Approximate values from a learned model for materials that may not exist.

With ML-r²SCAN+U and HSE06, we obtain for cubic Ni3Sb4O6F6 (space group #217) a static dielectric constant of 10.3.
With ML-DFT (r2SCAN), we obtain for tetragonal gallium orthoarsenate (space group #82) a static dielectric constant of 4.93.
With ML-DFT (r2SCAN), we obtain for hexagonal Ta3ScO6 (space group #182) a mean linear thermal expansion at 300 K of 5.7 ppm/K.
With ML-DFT (r2SCAN), we obtain for a Re2P/BeTe(110) Schottky contact an interface energy of 1.66 J/m².